Estimates for ideal, clean interfaces

P4_2/mnm IrO2(100) on Fm-3m BaSe(100) / surrogate r2SCAN+rVV10 (remark: this method failed a lab check: work of separation) / W_sep 1.3 J/m²